ML estimates for real and hypothetical materials.

YMoB4 (Pbam), (041) surface | an ML model of the study of adsorption in HSE06 (starting from r2SCAN's structures) | C adsorption energy (HSE06) 1.62 eV
Sc2Cr3Si4 (P-3m1), (10-13) slab | an ML model of the study of adsorption in HSE06 (starting from r2SCAN's structures) | adsorption energy E_ads of CO calculated with the HSE06 hybrid functional -2.12 eV
TmPd5In2 (I4/mmm), (114) slab | ML-DFT-r2SCAN | ΔE_CH3* (r2SCAN) 0.54 eV
TiW3Si2 (P4mm), (112) slab | an ML model of the study of adsorption in HSE06 (starting from r2SCAN+rVV10's structures) | adsorption energy E_ads of CO calculated with the HSE06 hybrid functional -2.52 eV
Ta4MoNi4 (I4/m), (210) slab | ML-RPBE | ΔE_H (RPBE) -0.76 eV
Ti2CoPd9 (P1), (110) slab | an ML model of the study of adsorption in HSE06 (starting from r2SCAN's structures) | adsorption energy E_ads of CO calculated with the HSE06 hybrid functional -1.62 eV
Pt3O2 (R32), (10-11) slab | ML-RPBE | DFT-RPBE OH adsorption energy 0.66 eV
CaRhPt6 (Fm-3m), (111) slab | an ML model of the study of adsorption in HSE06 (starting from r2SCAN's structures) | S adsorption energy (HSE06) -2.21 eV
Ca6Cu2N (P21/c), (001) surface | an ML model of the study of adsorption in HSE06+D4 (starting from r2SCAN's structures) | HSE06-D4 adsorption energy of CO -1.45 eV
chromium diarsenide (CrAs2) (P6_3/mmc), (0001) slab | ML-RPBE | ΔE_H (RPBE) 0.06 eV
BaPt2Si2 (Fddd), (012) surface | ML-RPBE | ΔE_O (RPBE) -1.39 eV
InTa3N2 (P6_3/mmc), (10-10) slab | an ML model of the study of adsorption in HSE06+D4 (starting from r2SCAN's structures) | HSE06-D4 adsorption energy of OH -1.58 eV
Mg4IrAg (C2/m), (310) surface | an ML model of the study of adsorption in HSE06 (starting from r2SCAN's structures) | H adsorption energy (HSE06) -0.68 eV
SrSc2O4 (Pnma), (102) surface | ML-DFT-r2SCAN | ΔE_CO* (r2SCAN) -0.67 eV
Li2Sn(OH)6 (P21/c), (001) surface | an ML model of the study of adsorption in HSE06+D4 (starting from r2SCAN's structures) | E_ads(H) from HSE06+D4 1.04 eV
YAu2Al3 (C2/m), (13-2) slab | ML-DFT-r2SCAN | ΔE_N* (r2SCAN) -1.50 eV
PdAu6Ag2 (P4_2/mnm), (301) slab | an ML model of the study of adsorption in HSE06 (starting from r2SCAN's structures) | H adsorption energy (HSE06) -0.17 eV
MnGa (R-3m), (10-14) surface | ML-RPBE | ΔE_H (RPBE) -0.29 eV
PtGeSb (P2/m), (10-1) slab | an ML model of the study of adsorption in HSE06+D4 (starting from r2SCAN's structures) | E_ads(Cl) from HSE06+D4 -0.74 eV
Tb4GaTe3 (Pm-3m), (100) slab | ML-DFT-r2SCAN | ΔE_H* (r2SCAN) -0.20 eV
Sr3Nb2V4Ga6Co7 (Cmmm), (132) surface | ML-RPBE | ΔE_O (RPBE) -2.07 eV
Sr2Ga2O5 (Pbca), (101) surface | an ML model of the study of adsorption in HSE06+D4 (starting from r2SCAN's structures) | E_ads(F) from HSE06+D4 0.29 eV
CaIrGe2 (P2_1/m), (10-1) slab | ML-DFT-r2SCAN | ΔE_F* (r2SCAN) -2.03 eV
Ag2CdSiSe4 (I-4), (110) surface | an ML model of the study of adsorption in HSE06 (starting from r2SCAN+rVV10's structures) | O adsorption energy (HSE06) 1.16 eV
KTi4O6 (P4/mmm), (001) slab | ML-DFT-r2SCAN | ΔE_O* (r2SCAN) -0.35 eV
CaAg2SiS4 (I222), (100) slab | ML-RPBE | ΔE_H (RPBE) 1.10 eV
Ti8Se6S3 (P2_1/m), (100) slab | ML-RPBE | DFT-RPBE OH adsorption energy -1.45 eV
L21 Cu2ZrIn, (110) slab | ML-RPBE | ΔE_N (RPBE) -1.58 eV
AgSc2PN4 (Pmn2_1), (110) slab | an ML model of the study of adsorption in HSE06 (starting from r2SCAN's structures) | N adsorption energy (HSE06) 1.62 eV
RuSi4 (P-3m1), (20-21) slab | an ML model of the study of adsorption in HSE06+D4 (starting from r2SCAN's structures) | E_ads(S) from HSE06+D4 -1.16 eV
Cr4AlIn3 (Pmmm), (116) surface | ML-RPBE | ΔE_H (RPBE) -0.39 eV
CuAu6Al2 (Fmmm), (012) slab | ML-RPBE | ΔE_H (RPBE) 0.14 eV